Estimated by a model fitted to DFT

compound; space group; system; theory; remark; result
argutite (GeO2); -; sulfur at an oxygen site paired with an extra, interstitial beryllium atom; ML-estimated HSE06; shallow levels aren't counted; location of ε(+4/+2) above the valence band edge 0.31 eV
2H-WSe2; -; one In atom in place of a host W atom in the first coordination shell of one Cl atom in place of a host Se atom; ML-HSE06; shallow levels aren't counted; location of ε(0/-1) above the valence band edge 0.16 eV
bixbyite Y2O3; -; Mo substituting for Y and a single S atom replacing O on neighbouring sites; ML-predicted HSE06; shallow levels aren't counted; transition level above valence band (+2/+1) 2.52 eV
β-Si3N4; -; complex of Al on the Si site and substitutional Se on the N sublattice; ML-estimated HSE06; -; reaction energy gain for Al_Si(-1) + Se_N(+1) → Al_Si–Se_N(0) 0.78 eV
zinc-blende CdTe; -; Nb on Cd's site next to interstitial Mn; ML-estimated HSE06; -; binding energy (positive if they attract) (Nb_Cd(+1) + Mn_i(0) → Nb_Cd–Mn_i(+1)) 0.33 eV
bixbyite Sc2O3; -; P on O's site next to interstitial F; surrogate HSE06; -; binding energy (positive if they attract) (P_O(-1) + F_i(-1) → P_O–F_i(-2)) 0.17 eV
alpha-Al2O3; R-3c; nearest-neighbor pair of substitutional P on the Al sublattice and F on the O site; ML-estimated HSE06; shallow levels aren't counted; E_C − ε(+1/-1) 2.51 eV
3C-SiC; -; Be_i defect with Re occupying one C site as its nearest neighbour; ML-estimated HSE06; shallow levels aren't counted; ε(+1/0) − E_V 2.06 eV
polar orthorhombic HfO2; -; C at a site normally held by O with Te occupying one O site as its nearest neighbour; estimated HSE06; -; stabilization energy of the pair in C_O(+6) + Te_O(0) → C_O–Te_O(+6) 1.57 eV
diamond cubic Si; Fd-3m; complex of the Mn_i defect and Se occupying one Si site at nearest-neighbour separation; surrogate HSE06; -; binding energy of the +2 complex 0.42 eV
c-BN; -; Nb at a B site paired with an O atom occupying a N site; estimated HSE06; -; pair binding energy for a Fermi level at the conduction band's bottom 3.17 eV
wurtzite ZnO; -; one H atom in an interstitial position paired with one Zn atom in an interstitial position at nearest-neighbour distance; ML-predicted HSE06; -; complex binding energy, H_i(+1) + Zn_i(+2) + 2 e⁻ → H_i–Zn_i(+1) -0.23 eV
wurtzite GaN; -; Ba_Ga-Hf_Ga complex; estimated HSE06; -; association energy for Ba_Ga(+1) + Hf_Ga(+1) → Ba_Ga–Hf_Ga(+2) -0.11 eV
AlN; -; vacancy-assisted Mn on Al sites (with V_Al), q = -3, wurtzite; ML-predicted r2SCAN; -; migration barrier 2.34 eV
quartz (SiO2); P3221; complex of an extra K atom between lattice sites and Ca on the Si sublattice at nearest-neighbour separation; ML-estimated HSE06; -; Fermi-level-dependent binding energy at mid-gap 2.68 eV
Ge; -; vacancy-mediated Ag_Ge (V_Ge partner) in charge state 0, diamond-cubic; surrogate r2SCAN; -; migration barrier 0.9 eV
C; Fd-3m; Cu_i interstitial beside a vacant carbon site; surrogate HSE06; -; pair binding energy (v_C(-1) + Cu_i(+1) → v_C–Cu_i(0)) 5.84 eV
monoclinic ZrO2; P21/c; Al in place of one Zr atom paired with a C interstitial; estimated HSE06; shallow levels aren't counted; transition level for -1/-3 relative to the VBM 4.05 eV
BeO; -; Br_int, q = +1, wurtzite; ML-estimated r2SCAN; -; rate-limiting migration barrier 1.68 eV
litharge-type SnO; -; C on O's site next to interstitial Cr; ML-estimated HSE06; -; Fermi-level-dependent binding energy at mid-gap 0.93 eV
zinc-blende GaAs; -; first-neighbour pair formed by the Si_As substitutional defect and an extra N atom between lattice sites; ML-estimated HSE06; -; binding energy for Si_As(-1) + N_i(+1) → Si_As–N_i(0) 1.05 eV
zinc-blende InP; F-43m; one Ti atom in place of a host In atom next to substitutional Ti on the In site; surrogate HSE06; shallow levels aren't counted; +2/+1 thermodynamic level below the CBM 0.66 eV
SrTiO3; I4/mcm; As migration by the vacancy mechanism, tetragonal, on O's site, paired with a vacancy of O, charge +1; surrogate r2SCAN; -; diffusion barrier 1.39 eV
InGaAs2; -; +2 state of mobile interstitial Ru, ordered zinc-blende; ML-r2SCAN; -; migration enthalpy 0.88 eV
bixbyite In2O3; -; substitutional Ca on the In site with B occupying one In site as its nearest neighbour; ML-HSE06; -; binding energy (attraction positive) for B_In(0) + Ca_In(-1) → B_In–Ca_In(-1) 0.31 eV
2H-MoS2; P63/mmc; selenium atom occupying a sulfur site beside an As_Mo substitution; ML-predicted HSE06; -; binding energy evaluated at mid-gap 0.06 eV
CaF2; Fm-3m; nearest-neighbour pair of one Re atom in place of a host Ca atom and O substituting for F; estimated HSE06; shallow levels aren't counted; -1/-2 transition level relative to the CBM (downward) 0.8 eV
Si2N2O; Cmc21; complex of Zn substituting for Si and an empty N lattice site at nearest-neighbour separation; surrogate HSE06; shallow levels aren't counted; location of ε(0/-1) above the valence band edge 1.38 eV
Hf0.5Zr0.5O2 in hafnia's polar orthorhombic form, with Hf and Zr in alternate (001) planes; -; Be_i interstitial beside a V_O vacancy; ML-estimated HSE06; shallow levels aren't counted; (-1/-2) level measured from the valence band maximum 5.05 eV
crystalline InGaZnO4, with Ga and Zn ordered in rows; -; Sn on In's site next to Sn on Zn's site; ML-estimated HSE06; -; binding energy (positive if they attract) (between neutral defects) -0.31 eV
rutile TiO2; P42/mnm; first-neighbour pair formed by one Be atom in an interstitial position and the N-on-O substitution; ML-predicted HSE06; -; energy released by the reaction N_O(-1) + Be_i(+1) → N_O–Be_i(0) 0.22 eV
HfSiO4; -; I interstitial, q = +1, zircon-type; estimated HSE06; -; migration barrier 0.46 eV